| Formula | Symmetry | Theory | n(0) |
|---|---|---|---|
| ThTa$_4$O$_{12}$ | I4$_1$/acd, tetragonal | ML-r2SCAN shifted to the HSE06 gap | 2.1 |
| FrMgF$_6$ | P$\bar{1}$, triclinic | ML-r2SCAN+U shifted to the HSE06 gap | 1.6 |
| AlInH$_{12}$C$_{14}$O$_4$ | C2, monoclinic | ML-r2SCAN+rVV10 shifted to the HSE06 gap | 1.7 |
| YAgS$_2$ | P2$_1$/c, monoclinic | ML-r2SCAN shifted to the HSE06 gap | 2.6 |
| BaTb$_2$TaGaO$_8$ | P6$_3$mc, hexagonal | ML-r2SCAN shifted to the HSE06 gap | 2.0 |
| Cs$_2$Sr$_3$Sn$_6$S$_{11}$ | P222, orthorhombic | ML-r2SCAN+rVV10 shifted to the HSE06 gap | 2.6 |
| Ca$_9$Cr$_2$As$_4$N$_4$ | Aea2, orthorhombic | ML-r2SCAN shifted to the HSE06 gap | 3.0 |
| Cr2Ni3SnPbO13 | P21 | ML-r2SCAN+U shifted to the HSE06 gap | 2.4 |